Machine-learning estimates, not calculations

ML-predicted HSE06 run on monoclinic HfO2, Fe on Hf's site next to interstitial C finished: neutral-state association energy = 3.86 eV
ML-estimated HSE06 run on α-quartz SiO2, substitutional Cu on the Si site adjacent to Al on the Si sublattice finished: pair binding energy at total charge +1 = 0.94 eV
estimated HSE06 run on alpha-GaN, Fe substituting for Ga in the first coordination shell of the Sb-on-Ga substitution finished: binding energy associated with Fe_Ga(-1) + Sb_Ga(+2) → Fe_Ga–Sb_Ga(+1) = 1 eV
ML-predicted HSE06 run on silicon, S on Si's site next to interstitial Co finished: reaction energy gain for S_Si(0) + Co_i(+1) → S_Si–Co_i(+1) = 0.9 eV
surrogate HSE06 run on zinc-blende GaAs, Hf on Ga's site next to Mg on Ga's site finished: pair binding energy for a Fermi level at the valence band's top = 0.31 eV
ML-predicted hybrid DFT (HSE06) run on monoclinic ZrO2 (P21/c), Ge on Zr's site next to interstitial vanadium (V, which isn't a vacancy) finished: binding energy (positive if they attract) (Ge_Zr(-2) + vanadium_i(+1) → Ge_Zr–vanadium_i(-1)) = 1.32 eV
estimated HSE06 run on β-Ga2O3, Be interstitial next to a single O interstitial finished: complex binding energy for total charge 0 = 2.83 eV
ML-estimated HSE06 run on bulk 2H-MoS2, complex of substitutional sodium on the molybdenum sublattice and yttrium at a molybdenum site finished: binding energy for all-neutral constituents = 1.06 eV